AlP (F-43m), N on P's site, in the growth that favours it most by ML-r2SCAN with HSE06 band edges (remark: further charges may be stable) -> energy of defect formation with the Fermi level at the gap centre 1.61 eV
Ba3V2O8 (R-3m), Fe on V's site by ML-r2SCAN with HSE06 band edges (remark: further charges may be stable) -> (0/-) thermodynamic transition level above the valence band edge 2.99 eV
Ta₅Mo₄Pt (P4/mmm) by ML-DFT (r2SCAN) -> shear modulus of elasticity 79 GPa
ZnBeS2 (I-42d), Pt on S's site by an ML model of the study of a defect (r2SCAN+rVV10, against HSE06's band edges, with one trapped carrier's self-interaction removed) (remark: further charges may be stable) -> defect formation energy for a midgap Fermi level, minimized over the allowed atomic chemical potentials 2.63 eV